Surrogate-model predictions

Crystal, Space group, Functional, Spin polarisation of the current [%]
RhBi2V3Ce5O18, Fm-3m, ML-r²SCAN+U, 98
Ba3Ru2O9, R-3c, ML-r2SCAN, 100
Cu3Rh4Ba2Y, P-4m2, ML-r2SCAN, 6
Rh3Ni2Co25, Pm, ML-r2SCAN, 64